Calculated results with some random noise added

[approximate DFT-HSE06] 2H-tungsten diselenide (P63/mmc, no. 194), Va_W-N_Se complex: (-1/-2) double acceptor level below the conduction band = 0.53 eV
[approximate DFT-HSE06] zircon-type ZrSiO4, Va_O-Al_Si complex: donor ionization energy (+1/0) = 2.01 eV
[approximate DFT-HSE06] monoclinic ZrO2 (P21/c), Sc on Zr's site next to a vacancy of O (remark: at or just beyond a band edge in HSE06): (-1/-2) double acceptor level below the conduction band = -0.7 eV
[approximate DFT-HSE06] hafnia (Pca21, no. 29), Sc_Hf-F_O complex: (0/-2) transition level below the conduction band = 0.05 eV
[approximate DFT-HSE06] wurtzite BeO (P63mc), B on Be's site next to F on O's site (remark: B_Be–F_O can rearrange into a lower defect): (0/-1) acceptor level below the conduction band = 1.74 eV
[approximate DFT-HSE06] h-BN (P63/mmc), N on B's site next to a vacancy of B (remark: N_B–v_B(+2) may not be converged): (+2/+1) double donor level below the conduction band = 4.53 eV
[approximate DFT-HSE06] ordered Hf0.5Zr0.5O2 (Pc, no. 7), Sc_Hf-Ga_Hf complex, an ordered alloy (remark: the host may rearrange around Ga_Hf–Sc_Hf(+1); a lower state of Ga_Hf–Sc_Hf(+1) may be missing; the host may rearrange around Ga_Hf–Sc_Hf(0)): donor ionization energy (+1/0) = 5.42 eV
[approximate DFT-HSE06] beta-gallium(III) oxide, Zn_Ga-Al_Ga complex: donor ionization energy (+1/0) = 2.98 eV
[approximate DFT-HSE06] 4H-silicon carbide, Va_Si-As_Si complex (remark: As_Si–v_Si(+1) can rearrange into a lower defect; As_Si–v_Si(0) can rearrange into a lower defect; As_Si–v_Si can rearrange into a lower defect): donor ionization energy (+1/0) = 2.04 eV